These calculated values have been blurred a little, so none is exact.

Approximate r2SCAN+rVV10 with HSE06 band edges valence band offset (BiTeI relative to HfS₂) for HfS2 on BiTeI (remark: this method failed a lab check: barrier for holes): 0.52 eV.
The approximate r2SCAN+rVV10 with HSE06 band edges value of the valence band offset (MoSeS relative to PtSeTe) for a PtSeTe/molybdenum sulfide selenide heterobilayer (remark: this method failed a lab check: barrier for holes) is about -1.2 eV.
Applied to a MoSeTe/MoₓW₁₋ₓTe₂ (x = 0.5) heterobilayer (remark: this method failed a lab check: barrier for holes), approximate r2SCAN+rVV10 with HSE06 band edges gives the valence band offset (Mo₀.₅W₀.₅Te₂ relative to MoSeTe) as 0.75 eV.
Modelling TeO2 on WS2 (remark: this method failed a lab check: barrier for holes) with approximate r2SCAN+rVV10 with HSE06 band edges, one finds that the valence band offset (WS₂ relative to TeO₂) is 0.77 eV.
In the case of a CaFI/bismuth oxychloride heterobilayer (remark: this method failed a lab check: barrier for holes), the valence band offset (BiOCl relative to CaFI) from approximate r2SCAN+rVV10 with HSE06 band edges is -1.0 eV.
Within approximate r2SCAN+rVV10 with HSE06 band edges, the valence band offset (HfSeS relative to PtSeTe) for a PtSeTe/HfSeS heterobilayer (remark: unreliable, as it has next to no gap; this method failed a lab check: barrier for holes) comes to about -1.7 eV.
Note that the approximate r2SCAN+rVV10 with HSE06 band edges valence band offset (MoTe₂ relative to PdS₂) for a palladium disulfide/molybdenum ditelluride heterobilayer (remark: this method failed a lab check: barrier for holes) is 0.93 eV.
In the case of a bismuth oxybromide/tin diselenide heterobilayer (remark: this method failed a lab check: barrier for holes), the valence band offset (SnSe₂ relative to BiOBr) from approximate r2SCAN+rVV10 with HSE06 band edges is 1.46 eV.
The entry for a gallium selenide/bismuth selenide heterobilayer (remark: this method failed a lab check: barrier for holes) records the approximate r2SCAN+rVV10 with HSE06 band edges valence band offset (Bi₂Se₃ relative to GaSe) as about 0.12 eV.
For reference, the approximate r2SCAN+rVV10 with HSE06 band edges valence band offset (Bi₂Te₂Se relative to PtSe₂) for a platinum diselenide/Bi₂Te₂Se heterobilayer (remark: this method failed a lab check: barrier for holes) is about -0.5 eV.
For a WSSe/platinum diselenide heterobilayer (remark: this method failed a lab check: barrier for holes), the approximate r2SCAN+rVV10 with HSE06 band edges valence band offset (PtSe₂ relative to WSSe) is about -0.06 eV.
With the approximate r2SCAN+rVV10 with HSE06 band edges functional, the valence band offset (GeSe relative to MoTe₂) for a molybdenum ditelluride/germanium selenide heterobilayer (remark: this method failed a lab check: barrier for holes) works out to -0.12 eV.
Entry for a PtSSe/WTeS heterobilayer (remark: this method failed a lab check: barrier for holes): approximate r2SCAN+rVV10 with HSE06 band edges valence band offset (WTeS relative to PtSSe) = -0.18 eV.
Note that the approximate r2SCAN+rVV10 with HSE06 band edges valence band offset (PtSeS relative to LaOCl) for a lanthanum oxychloride/PtSeS heterobilayer (remark: this method failed a lab check: barrier for holes) is about 1.2 eV.
